Estimates, from a fitted model

For each compound: ML-estimated thermal conductivity [W/(m K)]; ML-estimated bulk modulus [gigapascals]; ML-estimated shear modulus [GPa]; ML-estimated Debye temperature [kelvin]
Cs3Bi2I6Br3 (P-3m1, no. 164): 0.21, 12.3, 6.7, 110
zinc beryllium selenide (Zn0.54Be0.46Se): 7.9, 76, 38, 340
Ta6S0.9O0.1: 2.0, 221, 80, 250
sodium yttrium telluride (NaYTe2): 2.0, 30.9, 19, 210
copper tin phosphide (Cu3SnP7): 3.3, 79, 49, 390
rhodium nitride (RhN): 51, 285, 110, 460
EuGaAl: 10, 51, 36, 270
WNi2 intermetallic: 43, 254, 120, 410
PrBiSe2O (P4/nmm, no. 129): 1.4, 63, 28, 200
IrAsS: 15, 183, 110, 390
KHoO1.88S0.12: 3.4, 84, 51, 390
MgZnSi1.8Sn0.2As4: 6.2, 70, 35, 330
Ba9InGa5Sb9As3: 0.8, 37.0, 22, 200
SrAl0.08Ga1.92GeS6 (R3, no. 146): 0.9, 43.6, 22, 280
terbium gadolinium bismuth oxide (Tb4Gd3BiO12): 1.6, 142, 66, 380
HgTe0.98S0.02: 1.3, 43.5, 14, 140